Estimates for ideal, clean interfaces

When the cubic ScSb(100)/cubic Laves phase PrMg$_2$(100) interface is calculated with ML-estimated r²SCAN+rVV10, the W$_{sep}$ is 1.67 J/m².
We ran ML-estimated r²SCAN+rVV10 on a Sr(001)/VN(001) (rock salt structure) stack (remark: this method has passed no lab check, and failed one on pairs that react) and found that its W$_{sep}$ is 1.22 J/m².